At the ML-HSE06+SOC level, Zn0.0625Cd0.75Mg0.1875S/In0.125Al0.625Ga0.25As on GaAs(110) (remark: this method failed a lab check) shows a barrier height for electrons going from Zn0.0625Cd0.75Mg0.1875S to In0.125Al0.625Ga0.25As of 0.73 eV. At the ML-DD-r²SCANH with spin-orbit coupling level, KBe7Zn6P9 in P4/mmm shows an estimated band gap of 1.22 eV. According to ML-r2SCAN meta-GGA, tetragonal Fe6 Ge6 H8 Hf7 in I4/mmm, tetragonal has an elastic shear modulus of 77 GPa. At the ML-r2SCAN meta-GGA level, CaIn2GeO6 in C2/c (remark: without LO-TO splitting) shows an ω_max(Γ) of 797 cm-1. According to ML-r2SCAN meta-GGA, monoclinic Ge8 La2 Mn12 Pd4 Zn1 in Cm, monoclinic has a B0 of 89 GPa. According to ML-r²SCAN with HSE06's shift, amorphous Ni82Nb18 oxynitride with 76% N (remark: a learned potential made the glass; this method failed a lab check) has an estimated optical band gap (Tauc) of 2.61 eV. According to ML-r2SCAN meta-GGA, orthorhombic Cr1 Ir2 Si1 in Ibca, orthorhombic has an estimated band gap of 0.00 eV. At the ML-r²SCAN with hybrid band edges level, amorphous B0.7Hf0.3O1N0.43 on InSb (remark: a learned potential made the glass; this method failed a lab check) shows a barrier height for electrons going from InSb to B0.7Hf0.3O1N0.43 of 3.84 eV. At the ML-r2SCAN meta-GGA level, monoclinic Au1 In1 Pd4 in C2/m, monoclinic shows a ΔEf of -0.33 eV/atom. At the ML-r²SCAN with HSE06 band edges level, a LaPb3 contact on SiGe (001) (remark: this method failed a lab check) shows an n-type Schottky barrier of 0.39 eV. According to ML-r2SCAN meta-GGA, trigonal C3 S2 Ta4 in P-3m1, trigonal has an elastic shear modulus of 54 GPa. According to an ML model of a dielectric-dependent hybrid+SOC, the KNbO3–PbHf0.5Ge0.5O3 heterointerface on NaNbO3(001) (remark: this method failed a lab check) has a barrier height for electrons going from KNbO3 to PbHf0.5Ge0.5O3 of 1.05 eV. According to ML-r2SCAN meta-GGA, monoclinic Au1 Rh1 Sn2 in P21/m, monoclinic has a B0 of 114 GPa. At the ML-r²SCAN with HSE06's shift level, amorphous Hf48Ti44Si8 oxide (remark: a learned potential made the glass; this method failed a lab check) shows an estimated optical band gap (Tauc) of 4.24 eV. At the ML-r²SCAN+rVV10 level, bilayer ZrTe5 (remark: this method failed a lab check) shows an interlayer separation energy of 0.270 J m-2. According to ML-r2SCAN meta-GGA, tetragonal Cu1 Y4 Zr1 in P4/mmm, tetragonal has an unscreened plasma frequency of 2.69 eV. According to ML-r²SCAN+rVV10 with HSE06 band edges, 1L GaS in contact with HfN (100) (remark: this method failed a lab check) has an n-type Schottky barrier of 0.57 eV. At the ML-r²SCAN+rVV10 level, amorphous Al73B27 oxide (remark: a learned potential made the glass) shows an E_form of -3.03 eV/atom. According to an ML model of a dielectric-dependent hybrid+SOC, PbTiO3/BaSnO3 on KNbO3(001) (remark: this method failed a lab check) has a barrier height for electrons going from PbTiO3 to BaSnO3 of -0.40 eV. At the ML-r²SCAN+rVV10 level, Fm-3m Cu(100) on I-42m Cu2CdSnS4(001) (remark: this method failed a lab check) shows a work of interfacial separation of 1.36 J m-2. According to ML-r²SCAN with HSE06 band edges, a Sc5Si3 contact on Si (111), with Pt segregated at the interface (remark: this method failed a lab check) has an n-type Schottky barrier of 0.25 eV. According to ML-r2SCAN meta-GGA, the P–Ta exchange defect in rhombohedral P2 Sc1 Ta1 in R3m, rhombohedral (charge: 0) has an E_f (close antisite pair) of 7.54 eV. At the ML-HSE06 hybrid DFT level, rhombohedral K2 O4 Sr3 in R-3m, rhombohedral shows an estimated band gap of 4.11 eV. According to ML-r²SCAN with HSE06 band edges, PtCoO2 on H-terminated diamond(110) (remark: this method failed a lab check) has an n-type Schottky barrier of 4.91 eV.